Source of all values: a machine-learned model estimating the named method's output, not calculations or measurements. Some random noise has been added.

Entry for an extra chlorine atom between lattice sites at the YRh2/SiGe (100) interface (remark: an idealized interface): surrogate DFT (r2SCAN) interface segregation energy (referenced to the dopant inside the semiconductor, negative if the best interface site attracts it) = -3.03 eV.
Using surrogate DFT (r2SCAN), we find that the minimum segregation energy (interface minus semiconductor interior, at the most favourable site) for substitutional selenium placed at the Sn0.6Zn0.4O1.6-on-silicon (100) interface (remark: an idealized interface; a learned potential made the glass) is about -1.9 eV.
What does surrogate DFT (r2SCAN) give for the segregation energy (final minus initial energy as the dopant leaves the semiconductor interior for the best interface site) of the hafnium dihydride/silicon (100) heterointerface hosting interstitial scandium (remark: an idealized interface)? -2.0 eV.
Turning to aluminum occupying one Si site located at the silicon (100)/yttrium arsenide boundary (remark: an idealized interface), the surrogate DFT (r2SCAN) minimum segregation energy (interface minus semiconductor interior, at the most favourable site) amounts to -1.64 eV.
For bismuth at a site normally held by Si at the buried interface of palladium hydride-covered silicon (111) (remark: an idealized interface), we find the surrogate DFT (r2SCAN) minimum segregation energy (interface minus semiconductor interior, at the most favourable site) to be about -1.2 eV.
Turning to the vanadium interstitial at the ScRh3/silicon (110) interface (remark: an idealized interface), the surrogate DFT (r2SCAN) dopant segregation energy amounts to -2.6 eV.
According to surrogate DFT (r2SCAN), the interface segregation energy for the sodium (bcc)/silicon (110) heterointerface hosting an interstitial gold atom (remark: an idealized interface) equals -3.30 eV.
With surrogate DFT (r2SCAN), the interface segregation energy (referenced to the dopant inside the semiconductor, negative if the best interface site attracts it) for interstitial aluminum at the interface of silicon (100) with an overlayer of PtSn2 (remark: an idealized interface) is -3.0 eV.
The surrogate DFT (r2SCAN) value of the dopant segregation energy (best interface site relative to the semiconductor interior, negative if the interface is preferred) for aluminum at an interstitial site at the Ti2Pd3/SiGe (100) interface (remark: an idealized interface) is about -3.0 eV.
For nitrogen at an interstitial site at the silicon (111) face beneath a layer of titanium digermanide (C54) (remark: an idealized interface), the surrogate DFT (r2SCAN) interfacial segregation energy is about -1.6 eV.
For the Al_Si substitutional defect sitting between the barium film and the silicon (100) surface (remark: an idealized interface), the solute segregation energy (energy with the dopant at its preferred interface site less that with it in the semiconductor) expected from surrogate DFT (r2SCAN) is -1.24 eV.
When arsenic substituting for Si at the silicon (110) face beneath a layer of zirconium disilicide (remark: an idealized interface) is treated with surrogate DFT (r2SCAN), the interface segregation energy (lowest-energy interface site minus semiconductor bulk site) is about -0.82 eV.
Here the interfacial dopant segregation energy for interstitial manganese at the interface between silica and silicon (100) (remark: an idealized interface; a learned potential made the glass) is given by surrogate DFT (r2SCAN) as about 0.0 eV.
Our surrogate DFT (r2SCAN) estimate of the segregation energy (final minus initial energy as the dopant leaves the semiconductor interior for the best interface site) for Gd3Si5 on germanium (110) with an interstitial zirconium atom at the interface (remark: an idealized interface) is -4.7 eV.
Surrogate DFT (r2SCAN) | interstitial titanium at the interface that SiGe (100) forms with tantalum carbide (remark: an idealized interface) | segregation energy (minimum dopant energy over interface sites minus its energy within the semiconductor) | -2.8 eV
In this work, the interface segregation energy (referenced to the dopant inside the semiconductor, negative if the best interface site attracts it) for Mo3Ge on silicon (110) with germanium occupying one Si site at the interface (remark: an idealized interface) at the surrogate DFT (r2SCAN) level is -0.2 eV.
